| crystal | symmetry | theory | remark | result |
|---|---|---|---|---|
| Sc$_{2}$Co$_{5}$B$_{4}$ | Fmmm | ML-DFT-r2SCAN | - | B/G ratio 1.77 |
| a-Ge$_{0.61}$S$_{0.33}$Sb$_{0.06}$ | - | ML-r2SCAN+rVV10 | a learned potential made the glass | average CN 3.3 |